{"formula": "monoclinic La₃RhPd₂Sb₃", "sg": "P2", "xc": "ML-r2SCAN meta-GGA", "maximum plasma frequency [eV]": 2.16}
{"formula": "orthorhombic ZrNb₂Ta", "sg": "Pnma", "xc": "ML-r2SCAN meta-GGA", "maximum plasma frequency [eV]": 4.87}
{"formula": "hexagonal VCr₇Co", "sg": "P6̄m2", "xc": "ML-r2SCAN meta-GGA", "maximum plasma frequency [eV]": 2.50}
{"formula": "Gd3Te4", "sg": "C2/m", "xc": "ML-r2SCAN meta-GGA", "maximum plasma frequency [eV]": 2.65}
{"formula": "orthorhombic Sc₆SnPt₅", "sg": "Immm", "xc": "ML-r2SCAN meta-GGA", "maximum plasma frequency [eV]": 5.05}
{"formula": "orthorhombic La₃W₄P₄", "sg": "Immm", "xc": "ML-r2SCAN meta-GGA", "maximum plasma frequency [eV]": 3.21}
{"formula": "hexagonal MgV₂SiNi₁₄Ir₆", "sg": "P6₃/mmc", "xc": "ML-r2SCAN meta-GGA", "maximum plasma frequency [eV]": 2.75}
{"formula": "tetragonal AuW₅Mo₄", "sg": "P4/mmm", "xc": "ML-r2SCAN meta-GGA", "maximum plasma frequency [eV]": 5.58}
{"formula": "hexagonal Mg₆C₃As", "sg": "P6/mmm", "xc": "ML-r2SCAN meta-GGA", "maximum plasma frequency [eV]": 4.08}
{"formula": "hexagonal Hf₉Mo₄Mg", "sg": "P6₃/mmc", "xc": "ML-r2SCAN meta-GGA", "maximum plasma frequency [eV]": 2.31}
{"formula": "trigonal SrMgZr₂FeSi₃", "sg": "P3̄m1", "xc": "ML-r2SCAN meta-GGA", "maximum plasma frequency [eV]": 2.37}
{"formula": "monoclinic Li₇Mg₁₆AlAg₈", "sg": "P2", "xc": "ML-r2SCAN meta-GGA", "maximum plasma frequency [eV]": 5.45}
{"formula": "tetragonal RaGeC", "sg": "P4/nmm", "xc": "ML-r2SCAN meta-GGA", "maximum plasma frequency [eV]": 3.94}
{"formula": "Mg3Zn2As3Ru4", "sg": "Cmcm", "xc": "ML-r2SCAN meta-GGA", "maximum plasma frequency [eV]": 3.29}
{"formula": "monoclinic Y₄NiAs", "sg": "P2₁/m", "xc": "ML-r2SCAN meta-GGA", "maximum plasma frequency [eV]": 2.16}
{"formula": "orthorhombic CuTe", "sg": "Pmmn", "xc": "ML-r²SCAN+rVV10", "maximum plasma frequency [eV]": 6.27}
{"formula": "rhombohedral Y₄Cu₃Ga", "sg": "R3̄m", "xc": "ML-r2SCAN meta-GGA", "maximum plasma frequency [eV]": 3.92}
{"formula": "Sc3Se3S", "sg": "P-1", "xc": "ML-r²SCAN+rVV10", "maximum plasma frequency [eV]": 3.29}
{"formula": "rhombohedral LaScP₂", "sg": "R3̄m", "xc": "ML-r2SCAN meta-GGA", "maximum plasma frequency [eV]": 1.50}
{"formula": "monoclinic La₄AlCu", "sg": "P2₁/m", "xc": "ML-r2SCAN meta-GGA", "maximum plasma frequency [eV]": 2.62}
{"formula": "Hf3Ta2NbCo3P3", "sg": "P21/m", "xc": "ML-r2SCAN meta-GGA", "maximum plasma frequency [eV]": 2.52}
{"formula": "orthorhombic FePt₈Au₂", "sg": "Pnnm", "xc": "ML-r2SCAN meta-GGA", "maximum plasma frequency [eV]": 4.73}
{"formula": "orthorhombic Ho₈Sc₄In₃Au₉", "sg": "Pmmm", "xc": "ML-r2SCAN meta-GGA", "maximum plasma frequency [eV]": 3.04}
{"formula": "Zn4Cu", "sg": "C2/c", "xc": "ML-r2SCAN meta-GGA", "maximum plasma frequency [eV]": 8.77}
{"formula": "orthorhombic Mn₃V₃Zn₃Cd₂", "sg": "Cmm2", "xc": "ML-r2SCAN meta-GGA", "maximum plasma frequency [eV]": 3.59}
{"formula": "hexagonal TiV₂AlC₂", "sg": "P6₃/mmc", "xc": "ML-r2SCAN meta-GGA", "maximum plasma frequency [eV]": 3.75}
{"formula": "tetragonal BaPt₂Al₂", "sg": "P4/nmm", "xc": "ML-r2SCAN meta-GGA", "maximum plasma frequency [eV]": 5.30}
{"formula": "monoclinic NbGe₂Pt₃", "sg": "P2₁/m", "xc": "ML-r2SCAN meta-GGA", "maximum plasma frequency [eV]": 3.44}
{"formula": "hexagonal MnGe", "sg": "P6₃/mmc", "xc": "ML-r2SCAN meta-GGA", "maximum plasma frequency [eV]": 6.09}
{"formula": "hexagonal Ti₃InC₂", "sg": "P6₃/mmc", "xc": "ML-r2SCAN meta-GGA", "maximum plasma frequency [eV]": 3.97}
{"formula": "Pd4PtCu", "sg": "P2/m", "xc": "ML-r2SCAN meta-GGA", "maximum plasma frequency [eV]": 5.96}
{"formula": "rhombohedral Sc₃Ga₂Bi₆Au", "sg": "R3m", "xc": "ML-r²SCAN+rVV10", "maximum plasma frequency [eV]": 3.35}